formula	functional	free energy change per solute atom on segregation from the bulk to grain boundaries [eV]
zirconium in ruthenium at 400 K	ML-r2SCAN	-0.7